Machine-learning estimates, not calculations

We ran surrogate HSE on C on S's site next to Y on Mo's site in 2H-MoS2 [P63/mmc] and found that its E_b ((C(S)–Y(Mo))^{0} formed from C(S)^{0} + Y(Mo)^{-} + h⁺, > 0 is attractive) is 0.88 eV.
We ran ML-estimated HSE on gallium-site lutetium neighboring arsenic-site bromine in cubic GaAs and found that its E_b (n-type limit, E_F = E_c, > 0 is attractive) is 0.42 eV.
When a vacancy on the phosphorus sublattice neighboring phosphorus-site oxygen in zinc-blende InP is calculated with surrogate HSE, the E_b ((O(P)–V(P))^{2+} formed from O(P)^{+} + V(P)^{+}, > 0 is attractive) is 0.16 eV.
When oxygen in an interstitial position neighboring a gallium substitutional in Ge-I is calculated with ML-HSE, the E_b (n-type limit, E_F = E_c, > 0 is attractive) is 0.12 eV.